Output of a DFT surrogate for known or invented materials (not first-principles results).

When the Al0.3125Ga0.6875Sb/In0.3125Ga0.6875P heterojunction grown on GaP(110) is calculated with ML-HSE06 + spin-orbit coupling (remark: this method failed a lab check), the valence band offset E_v(Al0.3125Ga0.6875Sb) − E_v(In0.3125Ga0.6875P) is 1.52 eV.

We ran ML-HSE06 + spin-orbit coupling on In0.3125Al0.6875N/In0.25Ga0.75N on Al0.1875Ga0.8125N(0001) (remark: this method failed a lab check) and found that its valence band offset E_v(In0.3125Al0.6875N) − E_v(In0.25Ga0.75N) is -0.27 eV.

We ran ML-HSE06 + spin-orbit coupling on In0.4375Ga0.5625Sb/Al0.5625Ga0.4375As0.375Sb0.625 on In0.125Ga0.875As(001) (remark: this method failed a lab check) and found that its valence band offset E_v(In0.4375Ga0.5625Sb) − E_v(Al0.5625Ga0.4375As0.375Sb0.625) is 0.76 eV.

We ran ML-HSE06 + spin-orbit coupling on the Si0.5Ge0.5/Ge0.9375Sn0.0625 heterojunction grown on InAs(001) (remark: this method failed a lab check) and found that its valence band offset E_v(Si0.5Ge0.5) − E_v(Ge0.9375Sn0.0625) is -0.22 eV.